Tb10MnGeTe16 [R3m], at 300 K by ML-r2SCAN+rVV10 -> phonon frequency below which 90% of the heat is carried 68.2 cm-1
CaAl7W14AuO55 [No. 9], absolute temperature 300 K by ML-r2SCAN+U -> phonon frequency below which 90% of the heat is carried 270 cm-1
AgZnInS3 [Cm], at 300 K by ML-DFT (r2SCAN) -> phonon frequency below which 90% of the heat is carried 102 cm-1
Sr3Ca2Zr2Ti7Pb6O35 [C2], at 300 K by ML-DFT (r2SCAN) -> phonon frequency below which 90% of the heat is carried 285 cm-1
Ba3W2MoO9 [No. 194], absolute temperature 300 K by ML-r2SCAN+U -> phonon frequency below which 90% of the heat is carried 207 cm-1
SrTm2Be2ZnO7 [No. 1], absolute temperature 300 K by ML-DFT (r2SCAN) -> phonon frequency below which 90% of the heat is carried 179 cm-1
Tl2Ti(ClO3)6 [No. 148], absolute temperature 300 K by ML-DFT (r2SCAN) -> phonon frequency below which 90% of the heat is carried 253 cm-1
Sr7ZrH6Pd2N8 [P63/m], at 300 K by ML-DFT (r2SCAN) -> phonon frequency below which 90% of the heat is carried 123 cm-1
Rh6TeO12 [No. 148], absolute temperature 300 K by ML-DFT (r2SCAN) -> phonon frequency below which 90% of the heat is carried 156 cm-1
SbO(OH) [No. 31], absolute temperature 300 K by ML-DFT (r2SCAN) -> phonon frequency below which 90% of the heat is carried 172 cm-1
KLi2La2P4 [No. 2], absolute temperature 300 K by ML-DFT (r2SCAN) -> phonon frequency below which 90% of the heat is carried 108 cm-1
Na5AlO4 [No. 11], absolute temperature 300 K by ML-DFT (r2SCAN) -> phonon frequency below which 90% of the heat is carried 198 cm-1
CaLaInO4 [P21], at 300 K by ML-DFT (r2SCAN) -> phonon frequency below which 90% of the heat is carried 182 cm-1
AlTiSe3 [P212121], at 300 K by ML-r2SCAN+rVV10 -> phonon frequency below which 90% of the heat is carried 94 cm-1
RaAl2C2 [P-3m1], at 300 K by ML-DFT (r2SCAN) -> phonon frequency below which 90% of the heat is carried 325 cm-1
AgSO4·H2O [No. 2], absolute temperature 300 K by ML-DFT (r2SCAN) -> phonon frequency below which 90% of the heat is carried 181 cm-1
HgLaGa3O7 [No. 35], absolute temperature 300 K by ML-DFT (r2SCAN) -> phonon frequency below which 90% of the heat is carried 299 cm-1
BaBeS2 [Pna21], at 300 K by ML-DFT (r2SCAN) -> phonon frequency below which 90% of the heat is carried 210 cm-1
FrK2As [No. 225], absolute temperature 300 K by ML-r2SCAN+rVV10 -> phonon frequency below which 90% of the heat is carried 117 cm-1
Rb2(AsF6)F2 [No. 2], absolute temperature 300 K by ML-DFT (r2SCAN) -> phonon frequency below which 90% of the heat is carried 184 cm-1
Sr2Dy2O5 [Cmce], at 300 K by ML-DFT (r2SCAN) -> phonon frequency below which 90% of the heat is carried 192 cm-1
CoAs2O6 [P63/mmc], at 300 K by ML-r2SCAN+U -> phonon frequency below which 90% of the heat is carried 269 cm-1
La3MgAlS7 [No. 173], absolute temperature 300 K by ML-r2SCAN+rVV10 -> phonon frequency below which 90% of the heat is carried 110 cm-1
Ag2Te2Se5 [No. 46], absolute temperature 300 K by ML-r2SCAN+rVV10 -> phonon frequency below which 90% of the heat is carried 80 cm-1